Surrogate-model predictions

polar orthorhombic HfO2, I atom occupying an O site beside B in place of one Hf atom
functional: ML-estimated HSE06
energy lowering upon pairing, B_Hf(-1) + I_O(+1) → B_Hf–I_O(0): 2.34 eV

θ-Al2O3, Y substituting for Al adjacent to W substituting for Al
functional: ML-estimated HSE06
charge-conserving binding energy for W_Al(+3) + Y_Al(0) → W_Al–Y_Al(+3): 0.07 eV